Approximate values from a learned model for possibly hypothetical materials (not simulated directly)

Ti6Mo2H4Pt (011) in P1, triclinic by ML-r²SCAN => work function 3.87 eV
amorphous strontium lanthanum silicon oxide (La/(Sr+La+Si) = 0.32, Si/(Sr+La+Si) = 0.12) by ML-r2SCAN with HSE06's shift (remark: a learned potential made the glass; this method failed a lab check) => predicted Tauc gap 4.56 eV
InxGa1−xAs (x = 0.125)/Si1−xGex (x = 0.875) interface on a (001) InAs substrate by ML-HSE06+SOC (remark: this method failed a lab check) => electron barrier from the first layer into the second 0.02 eV
SrCoRhO4 in Pnma, orthorhombic by ML-r2SCAN+rVV10 => shear modulus 88 GPa